Machine-learning estimates, not calculations

| Compound | Space group | Case | Method | Result |
|---|---|---|---|---|
| monoclinic HfO2 | P21/c | Be on the Hf site paired with S replacing an O atom | estimated HSE06 | charge-conserving binding energy for Be_Hf(-2) + S_O(+2) → Be_Hf–S_O(0) 3.2 eV |
| 4H-SiC | P63mc | interstitial Cl next to interstitial Cu | ML-HSE06 | pair binding energy at total charge +2 0.06 eV |